A fitted model's guesses for materials that may not exist (not simulated directly):

- Ca16MgCd2O19 (space group I-4m2, no. 119): ML-r²SCAN shear elastic modulus 77 GPa
- ordered Sr1.5Ca0.5Mg3S5 (space group R-3m, no. 166): ML-r²SCAN shear elastic modulus 41.6 GPa
- VGa4 (space group Cm, no. 8): ML-r²SCAN shear elastic modulus 63 GPa
- NpTe2 (space group P4/nmm, no. 129): ML-r2SCAN+rVV10 shear elastic modulus 30.1 GPa
- Ca2Au3 (space group Cmcm, no. 63): ML-r²SCAN shear elastic modulus 20.5 GPa
- NaMgRhH6 (space group P-31c, no. 163): ML-r2SCAN+rVV10 shear elastic modulus 23.5 GPa
- Zr6Pd16Ga7 (space group Fm-3m, no. 225): ML-r²SCAN shear elastic modulus 58 GPa
- Y3Pt7Cu2 (space group R-3m, no. 166): ML-r²SCAN shear elastic modulus 69 GPa
- ordered Ge0.4375Si0.5625 (space group Pm, no. 6): ML-r²SCAN shear elastic modulus 63 GPa
- Li3B3C20 (space group Pm-3n): ML-r²SCAN shear elastic modulus 122 GPa
- Ca6ScTe2Mg12 (space group C2/m, no. 12): ML-r²SCAN shear elastic modulus 18.7 GPa
- MoIr2Fe3B3 (space group Pmma, no. 51): ML-r²SCAN shear elastic modulus 127 GPa
- C3H4F3NO (space group P2_1/c, no. 14): ML-r2SCAN+rVV10 shear elastic modulus 7.2 GPa
- Zr6C3O2N (space group C2/m, no. 12): ML-PBEsol shear elastic modulus 145 GPa
- In7Ga3H8 (space group P4/mmm): ML-r²SCAN shear elastic modulus 9.4 GPa
- ordered BaHf0.2Ti0.8O3 (space group P1, no. 1): ML-r²SCAN shear elastic modulus 73 GPa
- Ca5InSb5 (space group P-6m2, no. 187): ML-r²SCAN shear elastic modulus 19.8 GPa
- SrMn2GeO6 (space group R3, no. 146): ML-r2SCAN+U shear elastic modulus 68 GPa
- Sc4ZrN4 (space group I4/m, no. 87): ML-r²SCAN shear elastic modulus 128 GPa
- Ce2Gd5SbTe4I3 (space group P2/m, no. 10): ML-r2SCAN+rVV10 shear elastic modulus 19.2 GPa
- YMgRh4Ga2 (space group P4/mmm, no. 123): ML-r²SCAN shear elastic modulus 74 GPa
- Zr2Nb4PbC5 (space group I4mm): ML-r²SCAN shear elastic modulus 102 GPa
- LaIn4Zn2 (space group I4/mmm): ML-r²SCAN shear elastic modulus 21.3 GPa
- InZr3Te6 (space group R-3, no. 148): ML-r2SCAN+rVV10 shear elastic modulus 17.0 GPa
- K6IrBi5 (space group Pmmn, no. 59): ML-r2SCAN+rVV10 shear elastic modulus 8.3 GPa
- Ca2Pd6P (space group Fm-3m, no. 225): ML-r²SCAN shear elastic modulus 28.5 GPa
- W2CuPt (space group P4mm, no. 99): ML-r²SCAN shear elastic modulus 116 GPa
- Ti2Zn5Ge3Pd5Pt5 (space group Pm, no. 6): ML-r²SCAN shear elastic modulus 50 GPa
- KMo(PO4)2 (space group C2/m, no. 12): ML-r2SCAN+U shear elastic modulus 29.2 GPa
- GeWO4 (space group C2/c, no. 15): ML-r2SCAN+U+rVV10 shear elastic modulus 37.9 GPa
- Li6SrPb2O6 (space group P21): ML-r²SCAN shear elastic modulus 33.7 GPa
- Cs2NaYH6 (space group Fm-3m, no. 225): ML-r²SCAN shear elastic modulus 13.6 GPa